| formula | method | remark | Schottky barrier height for electrons [eV] |
|---|---|---|---|
| TiAl2/gallium nitride (000-1) | ML-r²SCAN with HSE06 band edges | this method failed a lab check | 0.52 |